Cu2AgPbO4 in P-1 by ML-DFT-r2SCAN => absorption cross section per particle volume (C_abs/V) for a small sphere immersed in water, 700 to 1350 nm 7.7 μm²/μm³